Estimates, from a fitted model

For each compound: ML-estimated enthalpy of formation [eV/atom]; ML-estimated bulk modulus [GPa]; ML-estimated thermal conductivity κ [W/(cm K)]; ML-estimated Debye temperature Θ_D [K]; ML-estimated highest phonon frequency [cm⁻¹]
Y₂Zr₂O₇ (yttrium zirconate): -3.84 167 0.0221 582 781
EuErO₃: -3.74 150 0.0410 386 586
TiRu₂As: -0.65 232 0.158 416 266
InIr: -0.20 182 0.337 228 167
Li₆TlI₃Br₆: -1.41 16.6 0.00456 145 276
DyLi2MnO6Rh: -2.29 141 0.0208 474 680
BaYb₄PbO₉: -3.14 134 0.0214 355 658
CeOs2: -0.26 194 0.084 192 263